orthorhombic ScMg5Rh6 (Cmmm, no. 65), Rh_Mg + Mg_Rh antisite pair, charge: 0 | ML-r2SCAN | energy to exchange two nearby atoms 1.68 eV
orthorhombic TiTeF8 (Pca2_1, no. 29), Ti_Te + Te_Ti antisite pair, charge: 0 | ML-r2SCAN | energy to exchange two nearby atoms 1.46 eV
rhombohedral AgAsO3 (R-3, no. 148), Ag_As + As_Ag antisite pair, charge: 0 | ML-r2SCAN | energy to exchange two nearby atoms 5.15 eV
hexagonal Zr2Co (P6_3/mmc, no. 194), Co_Zr + Zr_Co antisite pair, charge: 0 | ML-r2SCAN | energy to exchange two nearby atoms 2.04 eV
hexagonal CuS (P6_3mc, no. 186), Cu_S + S_Cu antisite pair, charge: 0 | ML-r2SCAN | energy to exchange two nearby atoms 2.44 eV
orthorhombic Ba2LaTi3O9 (Cmmm, no. 65), Ba_La + La_Ba antisite pair, charge: 0 | ML-r2SCAN+U | energy to exchange two nearby atoms 0.00 eV
Cu2ScF4 (Fd-3m), Cu and Sc on each other's sites, charge: 0 | ML-r2SCAN | energy to exchange two nearby atoms 1.02 eV
tetragonal Sc5Mg2Te (I4/mcm, no. 140), Mg_Te + Te_Mg antisite pair, charge: 0 | ML-r2SCAN | energy to exchange two nearby atoms 0.80 eV
cubic ZrU2O8 (P2_13, no. 198), U_Zr + Zr_U antisite pair, charge: 0 | ML-r2SCAN | energy to exchange two nearby atoms 1.14 eV
triclinic ordered Si1.2Ge0.8RuO6 (P-1, no. 2), Si_Ru + Ru_Si antisite pair, charge: 0 | ML-r2SCAN+U | energy to exchange two nearby atoms 2.18 eV
tetragonal Fr2FeF6 (I4/mmm, no. 139), Fe_Fr + Fr_Fe antisite pair, charge: 0 | ML-r2SCAN+U | energy to exchange two nearby atoms 4.26 eV
BaMnSbF (P4/nmm), Mn and Sb on each other's sites, charge: 0 | ML-r2SCAN | energy to exchange two nearby atoms 5.20 eV
hexagonal Ce10Zr3Sn6Ge (P6_222, no. 180), Ge_Zr + Zr_Ge antisite pair, charge: 0 | ML-r2SCAN | energy to exchange two nearby atoms 1.73 eV
monoclinic Y5Pa2O12 (C2/m, no. 12), Pa_Y + Y_Pa antisite pair, charge: 0 | ML-r2SCAN | energy to exchange two nearby atoms -0.08 eV
hexagonal HfP (P6_3/mmc, no. 194), P_Hf + Hf_P antisite pair, charge: 0 | ML-r2SCAN | energy to exchange two nearby atoms 7.84 eV
cubic HfAl (P2_13, no. 198), Al_Hf + Hf_Al antisite pair, charge: 0 | ML-r2SCAN | energy to exchange two nearby atoms 1.98 eV